Estimates for ideal, clean interfaces

tetragonal CoSn2(100) deposited on tetragonal CuGaSe2(101) | surrogate r²SCAN+rVV10 (remark: this method failed a lab check: work of separation) | work of separation (WoS): 0.88 J/m2
tetragonal MoSi2(001) deposited on tetragonal Ag2BaGeS4(001) | surrogate r²SCAN+rVV10 (remark: this method failed a lab check: work of separation) | work of separation (WoS): 0.98 J/m2
trigonal HfTe2(0001) deposited on cubic GaAs(111)A | surrogate r²SCAN+rVV10 (remark: this method failed a lab check: work of separation) | work of separation (WoS): 0.49 J/m2
P63/mmc Re(10-11) on I41/amd BaCu2O2(100) | surrogate r²SCAN+rVV10 (remark: this method failed a lab check: work of separation) | work of separation (WoS): 2.11 J/m2